Output of a DFT surrogate for possibly hypothetical materials (not calculations):

P-4m2 InGaSb2(100) [zincblende (110)] on Cm B4C(010) by ML-r2SCAN+rVV10 with HSE06 band edges → conduction-band offset (InGaSb$_{2}$ minus B$_{4}$C) -2.17 eV
R-3c ScBO3(10-14) on Fd-3m Ge(111) by ML-r2SCAN+rVV10 with HSE06 band edges → conduction-band offset (ScBO$_{3}$ minus Ge) 1.44 eV
AlSb(110) (F$\bar{4}$3m)/AlAs(100) (F$\bar{4}$3m) interface by ML-r2SCAN+rVV10 with HSE06 band edges → conduction-band offset (AlSb minus AlAs) 0.14 eV
AlAs(110) (F$\bar{4}$3m)/ScAlN$_{2}$(100) (Pmc2$_{1}$) [wurtzite (11-20)] interface by ML-r2SCAN+rVV10 with HSE06 band edges → conduction-band offset (AlAs minus ScAlN$_{2}$) -0.93 eV
GeSb$_{2}$Te$_{4}$(0001) (R$\bar{3}$m)/Al$_{2}$O$_{3}$(01$\bar{1}$2) (R$\bar{3}$c) interface, lattice match 2 by ML-r2SCAN+rVV10 with HSE06 band edges → conduction-band offset (GeSb$_{2}$Te$_{4}$ minus Al$_{2}$O$_{3}$) -4.65 eV
ZnSnAs$_{2}$(100) (I$\bar{4}$2d)/Si(100) (Fd$\bar{3}$m) interface by ML-r2SCAN+rVV10 with HSE06 band edges → conduction-band offset (ZnSnAs$_{2}$ minus Si) -0.25 eV
K$_{2}$SiF$_{6}$(111) (Fm$\bar{3}$m)/SnO$_{2}$(100) (P4$_{2}$/mnm) interface by ML-r2SCAN+rVV10 with HSE06 band edges → conduction-band offset (K$_{2}$SiF$_{6}$ minus SnO$_{2}$) 5.98 eV
BaAu$_{2}$P$_{4}$(001) (Fddd)/LaYO$_{3}$(100) (Pnma) interface by ML-r2SCAN+rVV10 with HSE06 band edges → conduction-band offset (BaAu$_{2}$P$_{4}$ minus LaYO$_{3}$) -2.81 eV